Machine-learning estimates for possibly hypothetical materials (not first-principles results):

We ran ML-r²SCAN+rVV10 on a film of Y (0001) on scheelite-structured HfGeO4 (112) (remark: this method failed a lab check) and found that its separation work is 3.45 J m⁻². We ran ML-r²SCAN+rVV10 on a film of W (110) on wurtzite-structured ZnO (10−10) (remark: this method failed a lab check) and found that its separation work is 2.40 J m⁻².